Surrogate-model predictions

Compound & Method & Remark & Result \\
\hline
Cs(100)/Ca$_4$As$_2$O(001) interface & ML-predicted r2SCAN+rVV10 & this method failed a lab check: work of separation & separation work 0.29 J/m2 \\
TiN(100)/RhTe(10$\bar{1}$0) interface & ML-predicted r2SCAN+rVV10 & - & separation work 0.83 J/m2 \\
Cmcm CaTi2O4(021) on P6/mmm ZrB2(0001) & ML-predicted r2SCAN+rVV10 & - & separation work 3.91 J/m2 \\
Ti$_2$GaN(0001)/NiSb$_2$(110) interface & ML-predicted r2SCAN+rVV10 & - & separation work 3.97 J/m2 \\
Hf$_3$Te$_2$(001)/Hf$_2$Si(101) interface & ML-predicted r2SCAN+rVV10 & - & separation work 1.17 J/m2 \\
P4/mmm NbRu(101) on I-42d ZnSnSb2(110) & ML-predicted r2SCAN+rVV10 & this method failed a lab check: work of separation & separation work 2.36 J/m2 \\
I-4 Cu2ZnSnSe4(100) on Fm-3m LiF(100) & ML-predicted r2SCAN+rVV10 & - & separation work 0.11 J/m2 \\
Pa-3 PdSb2(100) on Fm-3m Fe3Si(100) & ML-predicted r2SCAN+rVV10 & - & separation work 2.65 J/m2 \\
HfB$_2$(10$\bar{1}$1)/Cu$_2$SiS$_3$(010) interface & ML-predicted r2SCAN+rVV10 & this method failed a lab check: work of separation & separation work 1.89 J/m2 \\
Ir(111) on TaN-ended Ta2N(10−11) (ε-Fe2N structure) & ML-predicted r2SCAN+rVV10 & this method has passed no lab check, and failed one on pairs that react & ideal work of separation (W$_{sep}$) 3.93 J/m2 \\
Ti$_8$C$_5$(0001)/Mg(10$\bar{1}$0) interface & ML-predicted r2SCAN+rVV10 & - & separation work 3.01 J/m2 \\
I4/mmm TiGa3(101) on F-43m AlSb(110) & ML-predicted r2SCAN+rVV10 & this method failed a lab check: work of separation & separation work 1.53 J/m2 \\
P4/mmm BaNb4O6(001) on I41md NbAs(001) & ML-predicted r2SCAN+rVV10 & - & separation work 2.66 J/m2 \\
P63/mmc Tc(10-11) on Pm-3m Ni3Si(110) & ML-predicted r2SCAN+rVV10 & - & separation work 5.13 J/m2 \\
tetragonal YSi$_2$(001)/SrRuO$_3$(010) interface & ML-predicted r2SCAN+rVV10 & - & separation work 3.05 J/m2 \\
Sc$_2$C(0001)/InS(010) interface & ML-predicted r2SCAN+rVV10 & this method failed a lab check: work of separation & separation work 3.3 J/m2 \\
Pt$_3$Ge$_2$(101)/Y$_4$C$_5$(110) interface & ML-predicted r2SCAN+rVV10 & - & separation work 2.38 J/m2 \\
FeRh(100)/KNdTe$_2$(0001) interface & ML-predicted r2SCAN+rVV10 & this method failed a lab check: work of separation & separation work 0.56 J/m2 \\
P6/mmm Li3N(10-10) on I4/mmm RbAgO(110) & ML-predicted r2SCAN+rVV10 & - & separation work 0.58 J/m2 \\
Mo$_2$N(001)/LuS(100) interface & ML-predicted r2SCAN+rVV10 & - & separation work 1.84 J/m2 \\
SrGa$_2$Te$_4$(010)/trigonal La$_2$O$_3$(0001) interface & ML-predicted r2SCAN+rVV10 & - & separation work 0.6 J/m2 \\
I23 Bi12GeO20(110) on Fm-3m ZrO2(110) & ML-predicted r2SCAN+rVV10 & - & separation work 1.48 J/m2 \\
MnAs(10$\bar{1}$0)/Ti$_8$Se$_3$(001) interface & ML-predicted r2SCAN+rVV10 & - & separation work 2.34 J/m2 \\
tetragonal BaTiO$_3$(100)/NaHoS$_2$(10$\bar{1}$4) interface & ML-predicted r2SCAN+rVV10 & - & separation work 1.73 J/m2 \\
YMg(111)/Rh(111) interface & ML-predicted r2SCAN+rVV10 & - & separation work 3.9 J/m2 \\
LiGa(111)/V$_6$Si$_5$(011) interface & ML-predicted r2SCAN+rVV10 & - & separation work 1.72 J/m2 \\
MgTe$_2$(100)/LaNbO$_4$(110) interface & ML-predicted r2SCAN+rVV10 & - & separation work 0.44 J/m2 \\
DyH$_2$(110)/Tb(0001) interface & ML-predicted r2SCAN+rVV10 & - & separation work 1.74 J/m2 \\
ScNi$_2$(100)/Mo$_3$Ge(100) interface & ML-predicted r2SCAN+rVV10 & - & separation work 4.84 J/m2 \\
Cmcm Zr3AlN(010) on Pm-3m TbMg(110) & ML-predicted r2SCAN+rVV10 & - & separation work 2.53 J/m2 \\
PtGe$_2$(110)/ThRh$_3$(100) interface & ML-predicted r2SCAN+rVV10 & - & separation work 4.33 J/m2 \\
InTe(100)/Nb$_3$Al$_2$C(100) interface & ML-predicted r2SCAN+rVV10 & - & separation work 1.95 J/m2 \\